Estimates from a network trained on simulations for possibly hypothetical materials:

formula, symmetry, theory, static permittivity
BiCu3Al2Sc2Se4S4, C2, ML-DFT-r2SCAN, 14.1
PdCaTe, I4_1md, ML-r²SCAN and r²SCAN+rVV10, 18.9
Ba2Ge7O16, P-4b2, ML-DFT-r2SCAN, 10.0
SrIn2Se4, Fddd, ML-r²SCANh, 10.5
In2Zn3O6, P1, ML-DFT-r2SCAN, 11.3
PdTa4CaCs6F30, P2_1, ML-r²SCAN and r²SCAN+rVV10, 6.29
BaPrAlO4, P212121, ML-r²SCANh, 17.1
FeNaOF2, P6_3/mmc, ML-r²SCAN+U+rVV10 and HSE06, 9.4